Predictions of a model fitted to DFT for materials that may not exist (not first-principles results).

crystal & symmetry & case & method & remark & result \\
\hline
(130)-oriented Zr$_2$AlNaN$_4$ surface & #63 & - & ML-r2SCAN+rVV10 & - & ionization potential 4.05 eV \\
LiBaSrBiSe & P63mc & (11-20) surface & ML-r²SCAN & - & surface energy 0.58 J/m² \\
AuPdF$_5$ & #2 & - & ML-r²SCAN & - & hole mass 2.02 m_e \\
non-crystalline Si$_{0.28}$Ga$_{0.26}$Y$_{0.25}$Ge$_{0.21}$O$_{1.745}$ & - & - & ML-r2SCAN+rVV10 & a learned potential made the glass & formation energy -2.68 eV/atom \\
a-Al$_2$O$_3$/MnSb interface, with 7 O/nm² at the interface & - & - & ML-r²SCAN & a learned potential made the glass & unrelaxed work of separation 1.78 J/m² \\
monolayer Sb2Te3 on MoSi2(110) & - & - & ML-r2SCAN+rVV10 & - & unrelaxed work of separation 1.23 J/m² \\
Fe$_4$TiSc & #216 & one scandium and one titanium atom with their lattice sites swapped, charge: 0 & ML-r²SCAN & - & energy to exchange two nearby atoms 0.02 eV \\
non-crystalline Si$_{0.95}$Y$_{0.05}$O$_{1.975}$ & - & - & ML-r²SCAN & a learned potential made the glass & formation energy -2.95 eV/atom \\
(122)-oriented Ga$_2$ZnMg$_2$ surface & #38 & - & ML-r²SCAN & - & surface energy 0.74 J/m² \\
Ca$_4$Sb$_2$O(001) [I4/mmm] on a KLuS$_2$(0001) [R$\bar{3}$m] substrate & - & - & ML-r2SCAN+rVV10 with HSE06 band edges & - & valence offset (film less substrate) -0.81 eV \\
Pu3O & P-6m2 & - & ML-r²SCAN & without LO-TO splitting & top optical phonon 300 cm⁻¹ \\
Na$_2$Mg$_6$C$_7$O$_{21}$ & #165 & point defect Na$_{\mathrm{C}}$ & ML-HSE06 & further charges may be stable & transition level above valence band (+1/0) 1.55 eV \\
CdCs$_3$Te$_3$ & #12 & - & ML-G0W0 with spin-orbit coupling & - & estimated band gap 2.40 eV \\
Ga$_6$SnO$_3$ & #36 & - & ML-r²SCAN & - & plasma frequency 2.96 eV \\
non-crystalline Sc$_{0.45}$Si$_{0.32}$Al$_{0.23}$O$_{1.66}$ & - & - & ML-r²SCAN & a learned potential made the glass & estimated gap with tail states 4.24 eV \\
ZnS & #225 & point defect Zn$_{\mathrm{i}}$ & ML-DD-RSH-CAM & further charges may be stable & transition level above valence band (+1/0) 1.79 eV \\